Estimated by a model fitted to DFT

## SiC (space group F-43m), Sn interstitial carrying total charge 0, 3C
ML-predicted r2SCAN results
kinetic barrier to long-range diffusion: 2.21 eV

## Si3N4, In in interstitial configuration in charge state +3, β-phase
ML-estimated r2SCAN results
kinetic barrier to long-range diffusion: 0.13 eV

## silicon, +1 state of interstitial W atoms
ML-r2SCAN results
long-range migration barrier: 1.74 eV

## AlAs (space group F-43m), substitutional Nb on the Al sublattice diffusing with a Al vacancy carrying total charge -1, zinc-blende
estimated r2SCAN results
energy barrier for diffusion (excluding formation): 1.99 eV